# Machine-learning estimates (not first-principles results)

VRb₂CsTe₄ in Pnma by ML-r2SCAN+rVV10 → mean electron effective mass 2.37 m_e
Sr₆ErRhGa₆O₁₈ in R-3 by ML-r²SCAN → mean electron effective mass 1.94 m_e
C₆H₁₈N₂O₁₀Te₂V₂ in P2₁/c by ML-r2SCAN+U → mean electron effective mass 15.9 m_e
C6H12BO4N2Br in P1 by ML-r2SCAN+rVV10 → mean electron effective mass 6.2 m_e